Compound; Method; Remark; Result
In0.125Ga0.875P/AlAs0.25Sb0.75 on GaP(001); ML-HSE06 + SOC; this method failed a lab check; E_c(AlAs₀.₂₅Sb₀.₇₅) - E_c(In₀.₁₂₅Ga₀.₈₇₅P) -0.6 eV
In₀.₂₅Al₀.₁₈₇₅Ga₀.₅₆₂₅As/GaAs₀.₇₅P₀.₂₅ heterojunction, strained to AlAs₀.₅₆₂₅P₀.₄₃₇₅ (001); ML-HSE06 + SOC; this method failed a lab check; E_c(GaAs₀.₇₅P₀.₂₅) - E_c(In₀.₂₅Al₀.₁₈₇₅Ga₀.₅₆₂₅As) 0.2 eV